Output of a DFT surrogate for known or invented materials (not first-principles results).

a-Si0.84B0.08Al0.08O1.469N0.301 by ML-DFT (r2SCAN) (remark: a learned potential made the glass) -> static relative permittivity 4.57
amorphous Nb2Ti2O9 gate dielectric on 1L-WSe2 by ML-r2SCAN with hybrid band edges (remark: a learned potential made the glass; this method failed a lab check) -> ΔEc (barrier for electrons) -0.42 eV
baryte (barium sulfate), substitutional Cl impurity at the O site by ML-r2SCAN with HSE06 band edges (remark: further charges may be stable) -> acceptor level (0/-1) above Ev 3.67 eV
La2Fe2C3 (C2/m) by ML-DFT (r2SCAN) -> shear modulus 50 GPa
NaMnS (Pnma), Na diffusing interstitially, ion charge: 1, path: the easiest by ML-HSE06 on a learned potential's paths -> migration energy barrier 0.18 eV
Cr7B2MoPt12 (Amm2), Mo and Cr on each other's sites, charge: 0 by ML-DFT (r2SCAN) -> energy required to interchange two atoms on nearby lattice sites 0.06 eV
iridium diphosphide (P21/c), substitutional Ge impurity at the P site, at the chemical potential limit most favorable to the defect by ML-r2SCAN with HSE06 band edges (remark: further charges may be stable) -> formation energy with the Fermi level at midgap 0.42 eV
Si1−xGex (x = 0.28125)/Si1−xGex (x = 0.65625) interface on a (001) Si0.5Ge0.5 substrate by ML-HSE06 + spin-orbit coupling (remark: this method failed a lab check) -> conduction-band offset (second layer minus the first layer) 0.32 eV
Pt2AgGe (P4/mmm) by ML-DFT (r2SCAN) -> predicted band gap Eg 0.00 eV
amorphous SiO2/HfO2 with an oxide layer of 50% In and 50% W, at 3.6×10¹⁴ cations/cm² by ML-DFT (r2SCAN) (remark: a learned potential made the glass; this method failed a lab check; the HfO2 is largely crystalline) -> threshold voltage shift -0.205 V
Li2BeSiC2 (I-42d) by ML-DFT (r2SCAN) -> shear modulus 144 GPa
amorphous Ge25Ga6Te69 by ML-r2SCAN+D3 (remark: a learned potential made the glass) -> ΔEf 0.02 eV/atom
InSnTaO6 (P42nm), interstitial O, in the growth that favours it most by ML-r2SCAN with HSE06 band edges (remark: further charges may be stable) -> formation energy with the Fermi level at midgap 3.35 eV
amorphous Mo71Zr29 oxynitride with 35% N by ML-r2SCAN with HSE06's shift (remark: a learned potential made the glass; this method failed a lab check) -> predicted optical band gap Eg from the Tauc plot 3.07 eV
Lu6TeO12 (R-3), neutral missing Te atom, in the tellurium-rich limit by ML-DFT (r2SCAN) -> E_f 11.43 eV
amorphous Ge0.6Al0.4O1.1N0.47 gate dielectric on GaN by ML-r2SCAN with hybrid band edges (remark: a learned potential made the glass; this method failed a lab check) -> ΔEc (barrier for electrons) 1.24 eV
amorphous Nb82Ti18 oxide by ML-r2SCAN+rVV10 (remark: a learned potential made the glass) -> energy of formation -2.91 eV/atom
AgCrHfS4 (P2/m), temperature: 300 by ML-r2SCAN+D4 -> isotopically pure average lattice thermal conductivity at 300 K (r2SCAN, BTE) 1.57 W/mK
amorphous 70.9Nb2O5–29.1SiO2 (mol%) by ML-r2SCAN+rVV10 (remark: a learned potential made the glass) -> Young's modulus (Y) 62 GPa
ScAu2 (I4/mmm), (001) slab by ML-r2SCAN+rVV10 -> surface energy 1.89 J/m2
Rb2SeCl6 (P-1) by ML-r2SCAN+rVV10 -> K0 15.1 GPa
Cu2ZnSnS4(100) [I-4] covered by LuNbO4(010) [C2/c] by ML-r2SCAN+rVV10 (remark: this method failed a lab check) -> work of separation 0.41 J/m2
NbCu3Po4 (P-43m) by ML-G0W0 with spin-orbit coupling -> predicted band gap Eg 1.09 eV
1L-MoSi2N4/Co(0001) by ML-r2SCAN+rVV10 -> Wad (unrelaxed) 0.46 J/m2
AgNbO3/BaxPb1−xSnO3 (x = 0.5) interface on a (001) LaSc0.25In0.75O3 substrate by an ML model of a dielectric-dependent hybrid + spin-orbit coupling (remark: this method failed a lab check) -> valence-band offset (first layer minus the second layer) 0.69 eV
Rb2Pb2Ge2O7 (P-3m1) by ML-G0W0 with spin-orbit coupling -> predicted band gap Eg 5.14 eV
Hf3Si2/4H-SiC(000-1) Schottky junction by ML-r2SCAN with HSE06 band edges (remark: this method failed a lab check) -> Schottky barrier Φn 1.09 eV
Ti8Se3 (C2/m) by ML-DFT (r2SCAN) -> predicted band gap Eg 0.00 eV
paralaurionite (lead hydroxychloride), substitutional F impurity at the O site by ML-r2SCAN+rVV10 with HSE06 band edges (remark: further charges may be stable) -> acceptor level (0/-1) above Ev 2.82 eV
Y6NpAlPO16 (C2/m) by ML-DFT (r2SCAN) -> K0 164 GPa
Mg3SO6 (R-3) by ML-r2SCAN+rVV10 -> shear modulus 94 GPa
InSb2Se4I (C2/m), Y on Se's site, in the growth that favours it most by ML-r2SCAN+rVV10 with HSE06 band edges (remark: further charges may be stable) -> formation energy with the Fermi level at midgap 2.21 eV